Surrogate-model predictions

| Compound | Theory | Remark | Work of separation [J/m²] |
|---|---|---|---|
| In(101)/Rb2PtCl6(111) interface | estimated r2SCAN+rVV10 | this method failed a lab check: work of separation | 0.4 |
| HfMo2(111)/Ti6O(0001) interface | estimated r2SCAN+rVV10 | - | 5.9 |
| Cmcm YGe3(010) on C2/m Ni3Sn4(100) | estimated r2SCAN+rVV10 | - | 2.7 |
| TbMg(100)/KLaO2(0001) interface | estimated r2SCAN+rVV10 | this method failed a lab check: work of separation | 0.3 |